Estimates for ideal, clean interfaces

nickel antimonide (0001)/ThCu2P2(0001) by ML-r²SCAN+rVV10 (remark: this method failed a lab check: work of separation) -> ideal work of separation 2.9 J/m²
I-42m Cu2ZnGeS4(110) on I-42d CuAlS2(110) by ML-r²SCAN+rVV10 -> ideal work of separation 0.9 J/m²
P-6m2 WC(10-10) on R-3m RbPrSe2(10-14) by ML-r²SCAN+rVV10 (remark: this method failed a lab check: work of separation) -> ideal work of separation 1 J/m²
I4/mmm Y2BiO2(001) on Pm-3m VIr3(111) by ML-r²SCAN+rVV10 -> ideal work of separation 3.3 J/m²